At the ML-DFT (r2SCAN) level, Al3Ni on amorphous ZrO2 (remark: a learned potential made the glass; this method failed a lab check) shows an effective gate work function φ_m,eff of 3.62 eV. At the ML-DFT (r2SCAN) level, a NbBe/amorphous HfSiO4 gate stack (remark: a learned potential made the glass; this method failed a lab check) shows an effective gate work function φ_m,eff of 4.03 eV. At the ML-DFT (r2SCAN) level, a crystalline W3HfC4/amorphous SiO2 gate stack (remark: a learned potential made the glass; this method failed a lab check) shows an effective gate work function φ_m,eff of 4.06 eV. At the ML-DFT (r2SCAN) level, PdLa on amorphous ZrO2 with 7 O/nm² between them (remark: a learned potential made the glass; this method failed a lab check) shows an effective gate work function φ_m,eff of 3.66 eV. At the ML-DFT (r2SCAN) level, a largely disordered RuZr/amorphous HfO2 gate stack, interfacial oxygen 7 nm⁻² (remark: a learned potential made the glass; this method failed a lab check) shows an effective gate work function φ_m,eff of 3.94 eV. At the ML-DFT (r2SCAN) level, a CuRe/amorphous Al2O3 gate stack (remark: a learned potential made the glass; this method failed a lab check) shows an effective gate work function φ_m,eff of 4.09 eV. According to ML-DFT (r2SCAN), a Sb3Ir/amorphous HfO2 gate stack (remark: a learned potential made the glass; this method failed a lab check) has an effective gate work function φ_m,eff of 4.76 eV. According to ML-DFT (r2SCAN), a Ta3Pb/amorphous ZrO2 gate stack (remark: a learned potential made the glass; this method failed a lab check) has an effective gate work function φ_m,eff of 4.11 eV. According to ML-DFT (r2SCAN), a largely disordered PtTi/amorphous HfO2 gate stack (remark: a learned potential made the glass; this method failed a lab check) has an effective gate work function φ_m,eff of 3.86 eV. At the ML-DFT (r2SCAN) level, a Ta3Ag/amorphous Al2O3 gate stack (remark: a learned potential made the glass; this method failed a lab check) shows an effective gate work function φ_m,eff of 3.88 eV. According to ML-DFT (r2SCAN), a crystalline TaZrC2/amorphous HfSiO4 gate stack (remark: a learned potential made the glass; this method failed a lab check) has an effective gate work function φ_m,eff of 4.19 eV. At the ML-DFT (r2SCAN) level, Mn3Ta on amorphous HfO2 (remark: a learned potential made the glass; this method failed a lab check) shows an effective gate work function φ_m,eff of 3.89 eV.